# Predictions of a model fitted to DFT for real and hypothetical materials (not calculations)

1. monoclinic SrCaCuO3 in #12: ML-r²SCAN and HSE06 static ε_r 12
2. triclinic Ba7La8GeO20 in #2: ML-r²SCAN static ε_r 41
3. triclinic C10H14Cu2N4O8 in #2: ML-r²SCAN and HSE06 static ε_r 4.3
4. tetragonal Ac2ONBr in #119: ML-r²SCAN static ε_r 20
5. orthorhombic FrKNi4Te3S3 in #31: ML-HSEsol static ε_r 12
6. rhombohedral CoLaO3 in #155: ML-r²SCAN static ε_r 31
7. Sr4Ga4Te3Se3O4 in I-42d: ML-r²SCAN and r²SCAN+rVV10 static ε_r 11
8. orthorhombic Li2ZnSnO4 in #31: ML-r²SCAN static ε_r 7
9. orthorhombic Ni2Zn2SSe3 in #38: ML-r²SCAN and r²SCAN+rVV10 static ε_r 11
10. monoclinic Cs3FeO3 in #12: ML-r²SCAN+U and HSE06 static ε_r 11
11. NiW2O6 in C2/m: ML-r²SCAN+U and HSE06 static ε_r 19
12. In2Se5 in Cc: ML-r²SCAN and r²SCAN+rVV10 static ε_r 15